We used a machine-learned model to estimate what the named method would give for every value below; these are not calculations or measurements. Some random noise has been added.

We consider C at a site normally held by Si at the buried interface of Ti2In5-covered Si(001) (remark: an idealized interface), for which the estimated r2SCAN segregation energy (dopant energy at the best interface site minus that inside the semiconductor) is -1.2 eV.
Going by estimated r2SCAN, the best-site segregation energy for one Zr atom in an interstitial position at the boundary between SiGe(001) and a film of VGe2 (remark: an idealized interface) should be -3.3 eV.
If you need the bulk-to-interface transfer energy (dopant energy at the best interface site minus that in the semiconductor) for Bi on the Si sublattice at the buried interface of amorphous Ta0.9Nb0.1O2.5-covered Si(001) (remark: an idealized interface; a learned potential made the glass), estimated r2SCAN gives about -0.5 eV.
Property: solute segregation energy (energy with the dopant at its preferred interface site less that with it in the semiconductor); system: Mg at a site normally held by Si where EuSi2 meets Si(001) (remark: an idealized interface); estimated r2SCAN value: about -2.94 eV.
Applied to B substituting for Si at the plane of contact between YSb and Si(001) (remark: an idealized interface), estimated r2SCAN gives the dopant segregation energy (positive if the dopant prefers the semiconductor interior to every interface site) as -0.2 eV.
